ML-r2SCAN+rVV10 with HSE06 band edges predicts that interstitial H in AsP2 (space group Pbam) (in the growth that favours it most) (remark: further charges may be stable) has a formation energy with Fermi level at valence band top (charge 0) of 1.7 eV.

ML-r2SCAN+rVV10 with HSE06 band edges gives O on P's site in Sr5P8 (space group C2/m) (in the growth that favours it most) (remark: further charges may be stable) a formation energy with Fermi level at valence band top (charge 0) of 1.9 eV.

ML-r2SCAN with HSE06 band edges predicts that the point defect Y_In in yttrium indium selenide (YIn3Se6) (space group P21/m, no. 11) (in the growth regime where the defect forms most readily) (remark: further charges may be stable) has a formation energy with Fermi level at valence band top (charge 0) of 0.1 eV.

ML-r2SCAN+rVV10 with HSE06 band edges gives I on Te's site in CdZnTe2 (space group I-42d) (in the growth that favours it most) (remark: further charges may be stable) a formation energy with Fermi level at valence band top (charge 0) of 1.4 eV.

ML-r2SCAN with HSE06 band edges predicts that W on Nb's site in BaNbSbO6 (space group P-31c) (in the growth that favours it most) (remark: further charges may be stable) has a formation energy with Fermi level at valence band top (charge 0) of 0.4 eV.

ML-r2SCAN with HSE06 band edges predicts that the point defect Sn_Ta in TaON (tantalum oxynitride) (space group P21/c, no. 14) (in the growth regime where the defect forms most readily) (remark: further charges may be stable) has a formation energy with Fermi level at valence band top (charge 0) of 3.9 eV.

ML-r2SCAN with HSE06 band edges predicts that the point defect In_Cd in CdGa4As4S (space group R3m, no. 160) (in the growth regime where the defect forms most readily) (remark: further charges may be stable) has a formation energy with Fermi level at valence band top (charge 0) of 0.7 eV.

ML-r2SCAN with HSE06 band edges predicts that the point defect C_Si in BaMg3SiN4 (space group I41/a, no. 88) (in the growth regime where the defect forms most readily) (remark: further charges may be stable) has a formation energy with Fermi level at valence band top (charge 0) of 3.2 eV.

ML-r2SCAN with HSE06 band edges gives Mn on Mg's site in CaMgSi (space group Pnma) (in the growth that favours it most) (remark: further charges may be stable) a formation energy with Fermi level at valence band top (charge 0) of 0.3 eV.

ML-r2SCAN with HSE06 band edges gives the point defect Ti_i in titanium manganese oxide (Ti3MnO8) (space group P-43m, no. 215) (in the growth regime where the defect forms most readily) (remark: further charges may be stable) a formation energy with Fermi level at valence band top (charge 0) of 3.5 eV.

ML-r2SCAN with HSE06 band edges gives the point defect Zn_Be in CsKBeSnS4 (space group P-1, no. 2) (in the growth regime where the defect forms most readily) (remark: further charges may be stable) a formation energy with Fermi level at valence band top (charge 0) of 0.0 eV.

ML-r2SCAN with HSE06 band edges gives the point defect v_S in Li8N2S (space group I41md, no. 109) (in the growth regime where the defect forms most readily) (remark: further charges may be stable) a formation energy with Fermi level at valence band top (charge 0) of 0.7 eV.

ML-r2SCAN+rVV10 with HSE06 band edges predicts that the point defect Mg_In in indium gallium arsenide (In3GaAs4) (space group P-43m, no. 215) (in the growth regime where the defect forms most readily) (remark: further charges may be stable) has a formation energy with Fermi level at valence band top (charge 0) of 0.8 eV.

ML-r2SCAN+rVV10 with HSE06 band edges predicts that the point defect In_P in strontium indium phosphide (Sr3InP3) (space group Cmce, no. 64) (in the growth regime where the defect forms most readily) (remark: further charges may be stable) has a formation energy with Fermi level at valence band top (charge 0) of 2.0 eV.

ML-r2SCAN with HSE06 band edges gives the point defect H_i in TiCoSb (titanium cobalt antimonide) (space group F-43m, no. 216) (in the growth regime where the defect forms most readily) (remark: further charges may be stable) a formation energy with Fermi level at valence band top (charge 0) of 2.0 eV.

ML-r2SCAN with HSE06 band edges predicts that the point defect Li_Sr in SrO (strontium oxide) (space group Fm-3m, no. 225) (in the growth regime where the defect forms most readily) (remark: further charges may be stable) has a formation energy with Fermi level at valence band top (charge 0) of 1.9 eV.